{"formula": "Na₂CeCl₆", "sg": "No. 150", "xc": "ML-HSE", "predicted energy gap [eV]": 3.01}
{"formula": "As₂O₃F₄", "sg": "No. 54", "xc": "ML-GW (G₀W₀@r2SCAN)", "predicted energy gap [eV]": 6.87}
{"formula": "K₄CuP₂S₈", "sg": "No. 2", "xc": "ML-G0W0 with spin-orbit coupling", "predicted energy gap [eV]": 2.75}
{"formula": "Gd₂CTe", "sg": "No. 166", "xc": "ML-HSE", "predicted energy gap [eV]": 0.00}